# Machine-learning estimates for real and hypothetical materials

[ML-r2SCAN+rVV10 shifted to the HSE06 gap] trigonal RbErMgCl₆ in P312: ideal solar conversion efficiency of a 0.5 micron thick PV cell without phonon-assisted absorption = 0.0 %
[ML-r2SCAN+rVV10 shifted to the HSE06 gap] trigonal RbBa₄UTeS₆ in P-3m1: ideal solar conversion efficiency of a 0.5 micron thick PV cell without phonon-assisted absorption = 14.3 %
[ML-r2SCAN+U shifted to the HSE06 gap] monoclinic RaU(PO₄)₂ in C2/c: ideal solar conversion efficiency of a 0.5 micron thick PV cell without phonon-assisted absorption = 0.4 %
[ML-r2SCAN+rVV10 shifted to the HSE06 gap] tetragonal Rb₂K₅O₂I₃ in I4/mmm: ideal solar conversion efficiency of a 0.5 micron thick PV cell without phonon-assisted absorption = 11.7 %
[ML-r2SCAN shifted to the HSE06 gap] trigonal AlNaS₂ in P3m1: ideal solar conversion efficiency of a 0.5 micron thick PV cell without phonon-assisted absorption = 0.1 %
[ML-r2SCAN shifted to the HSE06 gap] rhombohedral RbPt₂S₃ in R-3m: ideal solar conversion efficiency of a 0.5 micron thick PV cell without phonon-assisted absorption = 18.8 %
[ML-r2SCAN+U shifted to the HSE06 gap] Li3Mn4GaO13 in Fdd2: ideal solar conversion efficiency of a 0.5 micron thick PV cell without phonon-assisted absorption = 18.3 %
[ML-r2SCAN+U shifted to the HSE06 gap] monoclinic Li₄FeGaO₆ in C2: ideal solar conversion efficiency of a 0.5 micron thick PV cell without phonon-assisted absorption = 6.5 %
[ML-r2SCAN shifted to the HSE06 gap] tetragonal Zr₃Pd₄Bi₄ in I-42m: ideal solar conversion efficiency of a 0.5 micron thick PV cell without phonon-assisted absorption = 11.0 %
[ML-r2SCAN+rVV10 shifted to the HSE06 gap] tetragonal Cs₂TaOBr₅ in I4mm: ideal solar conversion efficiency of a 0.5 micron thick PV cell without phonon-assisted absorption = 1.1 %
[ML-r2SCAN+U shifted to the HSE06 gap] monoclinic TiFeBr₃Cl₃ in Cc: ideal solar conversion efficiency of a 0.5 micron thick PV cell without phonon-assisted absorption = 11.5 %
[ML-r2SCAN+rVV10 shifted to the HSE06 gap] trigonal Li₂PdBr₆ in P-31m: ideal solar conversion efficiency of a 0.5 micron thick PV cell without phonon-assisted absorption = 19.8 %
[ML-r2SCAN shifted to the HSE06 gap] tetragonal CaAs₂Se₄ in P4₁2₁2: ideal solar conversion efficiency of a 0.5 micron thick PV cell without phonon-assisted absorption = 24.5 %
[ML-r2SCAN shifted to the HSE06 gap] orthorhombic Sr₂AsO₃N in Pnma: ideal solar conversion efficiency of a 0.5 micron thick PV cell without phonon-assisted absorption = 0.0 %
[ML-r2SCAN shifted to the HSE06 gap] monoclinic HgAu₂SnS₄ in C2/m: ideal solar conversion efficiency of a 0.5 micron thick PV cell without phonon-assisted absorption = 19.5 %
[ML-r2SCAN+rVV10 shifted to the HSE06 gap] triclinic Si₁₄H₂₆AuF₆N₁₀Hg₂O₄P in P-1: ideal solar conversion efficiency of a 0.5 micron thick PV cell without phonon-assisted absorption = 0.0 %
[ML-r2SCAN shifted to the HSE06 gap] tetragonal CsBi₄F₁₃ in I-4: ideal solar conversion efficiency of a 0.5 micron thick PV cell without phonon-assisted absorption = 0.0 %
[ML-r2SCAN+rVV10 shifted to the HSE06 gap] monoclinic CsBaNbSe₄ in P2₁/m: ideal solar conversion efficiency of a 0.5 micron thick PV cell without phonon-assisted absorption = 7.1 %
[ML-r2SCAN shifted to the HSE06 gap] UOF in P4/nmm: ideal solar conversion efficiency of a 0.5 micron thick PV cell without phonon-assisted absorption = 19.6 %
[ML-r2SCAN+rVV10 shifted to the HSE06 gap] triclinic MnNpO₂(TeO₃)₂ in P-1: ideal solar conversion efficiency of a 0.5 micron thick PV cell without phonon-assisted absorption = 4.3 %
[ML-r2SCAN shifted to the HSE06 gap] rhombohedral Ca₃YRhO₆ in R-3c: ideal solar conversion efficiency of a 0.5 micron thick PV cell without phonon-assisted absorption = 0.0 %
[ML-r2SCAN shifted to the HSE06 gap] ErCu3O2(SeO3)2Br in Pmmn: ideal solar conversion efficiency of a 0.5 micron thick PV cell without phonon-assisted absorption = 1.9 %
[ML-r2SCAN shifted to the HSE06 gap] monoclinic MgTiN₂ in C2: ideal solar conversion efficiency of a 0.5 micron thick PV cell without phonon-assisted absorption = 8.0 %
[ML-r2SCAN+rVV10 shifted to the HSE06 gap] monoclinic Cs₂Ag₂PaTe₄ in C2/m: ideal solar conversion efficiency of a 0.5 micron thick PV cell without phonon-assisted absorption = 16.2 %
[ML-r2SCAN shifted to the HSE06 gap] orthorhombic LaGe₃BiN₂O₆ in Pbam: ideal solar conversion efficiency of a 0.5 micron thick PV cell without phonon-assisted absorption = 0.0 %
[ML-r2SCAN+rVV10 shifted to the HSE06 gap] orthorhombic C₁₄H₁₂InN₅S₈ in Aea2: ideal solar conversion efficiency of a 0.5 micron thick PV cell without phonon-assisted absorption = 2.6 %
[ML-r2SCAN shifted to the HSE06 gap] orthorhombic Ca₃HfF₁₀ in Cmcm: ideal solar conversion efficiency of a 0.5 micron thick PV cell without phonon-assisted absorption = 0.0 %
[ML-r2SCAN shifted to the HSE06 gap+SOC] orthorhombic BiB₂SbO₆ in Pmm2: ideal solar conversion efficiency of a 0.5 micron thick PV cell without phonon-assisted absorption = 0.1 %
[ML-r2SCAN shifted to the HSE06 gap] orthorhombic Rb₃TcO₃ in Cmcm: ideal solar conversion efficiency of a 0.5 micron thick PV cell without phonon-assisted absorption = 1.9 %
[ML-r2SCAN+rVV10 shifted to the HSE06 gap] triclinic Si₉H₁₆ClNO₅ in P-1: ideal solar conversion efficiency of a 0.5 micron thick PV cell without phonon-assisted absorption = 0.0 %
[ML-r2SCAN+rVV10 shifted to the HSE06 gap] orthorhombic MgTb₂O₄ in Pnma: ideal solar conversion efficiency of a 0.5 micron thick PV cell without phonon-assisted absorption = 0.0 %
[ML-r2SCAN shifted to the HSE06 gap] monoclinic Ag₂Zn(CO₃)₂ in C2/m: ideal solar conversion efficiency of a 0.5 micron thick PV cell without phonon-assisted absorption = 0.2 %